Estimates, from a fitted model

For each compound: ML-estimated mean atomic volume [Å³]; ML-estimated highest zone-centre phonon frequency [cm^-1]; ML-estimated bulk modulus B [gigapascals]
NaSb$_6$Br$_{13}$: 33 220 15.9
K$_2$CoS$_2$O$_{14}$: 16.0 1321 17.6
Ca$_4$Pd$_2$Pb$_2$O$_5$F$_6$: 14.4 644 86
Cu$_2$P$_2$S$_{11}$Ti$_2$: 20 571 36.3
K$_2$LaNb$_2$ClO$_7$: 16.4 828 62
orthorhombic Tb$_3$Zn$_{11}$ (space group Immm, no. 71): 18.2 224 76
IrZrBa2O6: 13.9 759 173
Ba$_{11}$H$_6$Cl$_2$FN: 30 658 21.2
YbBaSn4N7: 14.3 727 139
Ca$_{10}$Zn$_5$Eu$_{10}$O$_{29}$: 13.6 618 123
Sr3Li6Pt3C2S16: 20 867 39.0
triclinic Cu$_3$H$_2$W$_2$O$_{10}$ (space group P$\bar{1}$, no. 2): 11.6 2069 72
Sc$_{5.1}$Y$_{0.9}$AgTe$_2$: 24 247 68
NiSb$_2$S$_4$: 22 354 33.5
Zn$_3$N$_2$O$_8$: 11.9 1491 48.7
tetragonal Yb$_2$B$_5$F$_{21}$ (space group P4$_1$2$_1$2, no. 92): 13.0 1114 22.9
Cr$_{2.88}$Ta$_{0.12}$O: 11.2 516 190
Rb2SrPdF6: 18.2 514 45.8
H$_3$PCNOF$_9$: 11.7 2671 10.9
Ca$_{0.78}$Sr$_{0.22}$MnO$_3$: 10.6 728 179
Mg$_3$PH$_3$NCl$_2$: 16.1 2239 27.8
monoclinic Ti$_2$Cr$_4$S$_{15}$ (space group P2$_1$/c, no. 14): 19.9 488 31.5
Li4ZrSi2: 17.1 467 48.9
H$_9$Br$_2$N$_5$O$_2$: 10.8 3495 12.9